At the ML-r2SCAN+rVV10 with HSE06 band edges level, cubic AlAs(110) with a TaN(10-11) [P-62m] overlayer (remark: this method failed a lab check) shows a Schottky barrier height for electrons of 0.73 eV. According to ML-r2SCAN+rVV10, AlSiAsP (space group P3m1, No. 156) (300 K) has a κ_L (isotopically pure) of 52 W/(m·K). According to ML-r2SCAN with hybrid band edges, the GaN/Lu0.6P0.4O1.16N0.5 interface (remark: a learned potential made the glass; this method failed a lab check) has a conduction-edge offset (Lu0.6P0.4O1.16N0.5 minus GaN) of 2.48 eV. At the ML-r²SCAN level, HgGd2O4 (space group C2/m, No. 12) (300 K) shows a κ_L (isotopically pure) of 5.2 W/(m·K). According to ML-r2SCAN+U, MoCrSr2O6 (space group C2/m, No. 12) has a ΔE_f of -2.77 eV per atom. At the ML-HSE level, VCo3O3F5 (space group P-1) shows a high-frequency dielectric constant of 3.48. According to ML-r2SCAN+rVV10, Rb2BrCl5 (space group I4mm, No. 107) has a hole eff. mass of 3.3 mₑ. At the ML-r²SCAN level, an amorphous SiO2–HfO2 dielectric stack incorporating a layer of Sr–Ti–O with cation fractions of 75% Sr and 25% Ti (remark: a learned potential made the glass; this method failed a lab check; the HfO2 is largely crystalline) shows a shift in threshold voltage of -0.921 V. According to ML-r2SCAN+rVV10 with HSE06 band edges, SiO2(100) [P4_12_12] with a hexagonal TiB2(10-12) overlayer (remark: this method failed a lab check) has a Schottky barrier height for electrons of 2.92 eV. According to ML-r2SCAN+rVV10 with HSE06 band edges, orthorhombic Sc2Te3(001) with a cubic Ba3SnO(100) overlayer (remark: this method failed a lab check) has a Schottky barrier height for electrons of 0.08 eV. According to ML-r²SCAN, ScLaO2S (space group P2_1/m, No. 11) has a high-frequency dielectric constant of 4.96. At the ML-r2SCAN+rVV10 level, the Al(111)/ML GeS junction shows a W_ad (unrelaxed) of 0.58 J/m^2. At the ML-r2SCAN+rVV10 level, CdHgPCl (space group Pna2_1, No. 33) shows a CBM effective mass of 0.260 mₑ. At the ML-r²SCAN level, a (100) slab of LiP3O8 (space group Cmmm, No. 65) shows a VBM depth below vacuum of 8.44 eV. At the ML-r2SCAN+U level, the (10-14) surface of SF3 (space group R-3c) shows a VBM depth below vacuum of 7.75 eV. At the ML-r2SCAN+rVV10 level, melt-quenched amorphous Si0.185C0.815:H (8 at.% H, mass density 2.629 g cm⁻³) (remark: a learned potential made the glass) shows an elastic modulus of 280 GPa. According to ML-r²SCAN, a (111) slab of Ta7HfC8 (space group Fm-3m, No. 225) has a *OH adsorption energy ΔE from r2SCAN of -2.31 eV. According to ML-HSE, SrAg2Te2 (space group R-3m, No. 166) has a predicted E_g of 1.67 eV. According to ML-r²SCAN, Tc12FeY3AsC3 (space group P4/m, No. 83) has a ΔE_f of -0.25 eV per atom. At the ML-r²SCAN level, a (114) slab of Be4ZnSiW4 (space group P-4m2, No. 115) shows a work function φ of 4.73 eV. At the ML-r²SCAN level, crystalline Ru3Ti on amorphous ZrO2 with 7 O/nm² between them (remark: a learned potential made the glass) shows a W_sep (unrelaxed) of 3.34 J/m^2. According to ML-GGA-PBEsol, Ir5Y8C12 (space group C2/m, No. 12) has an electron-phonon resistivity at 300 K of 107 μΩ·cm. According to ML-r²SCAN, ZnZr5O3 (space group P6_3/mcm, No. 193) (remark: without LO-TO splitting) has an ω_max(Γ) of 496 1/cm. At the ML-r2SCAN+rVV10 with HSE06 band edges level, manganese replacing molybdenum (Mn_Mo) in MoSe2 (space group P6_3/mmc, No. 194) (under the most favorable growth conditions for the defect) (remark: further charges may be stable) shows a midgap formation energy of 1.50 eV. According to ML-r2SCAN+rVV10, orthorhombic Co2Si(001) on top of cubic GaAs(111)B (remark: this method failed a lab check) has an ideal work of separation of 2.46 J/m^2. According to ML-r²SCAN, KB4CN3 (space group P6_3/mmc, No. 194) (300 K) has a κ_L (isotopically pure) of 58 W/(m·K). At the ML-r2SCAN+rVV10 with HSE06 band edges level, the Pd(100)/ML BiOI junction (remark: this method failed a lab check) shows a Schottky barrier height for electrons of -0.24 eV. At the ML-r²SCAN level, Sc2MoAu (space group Fm-3m) shows a compression modulus of 123 GPa. At the ML-r2SCAN+rVV10 level, Ir6Pa2H (space group Fm-3m, No. 225) shows a modulus of rigidity (G) of 106 GPa. According to an ML model of the study of adsorption in HSE06 (starting from r2SCAN's structures), a (11-1) slab of Cr7N (space group C2/m, No. 12) has an oxygen adsorption energy calculated with the HSE06 hybrid functional of -1.94 eV. At the ML-r2SCAN+rVV10 with HSE06 band edges level, antifluorite Na2O(110) on a cubic Ge(111) substrate shows a valence band step from Ge to Na2O of -3.30 eV. According to ML-GGA-PBEsol, Pd2Os6Sn4LaCa2 (space group R3m, No. 160) has a ΔE_f of -0.18 eV per atom.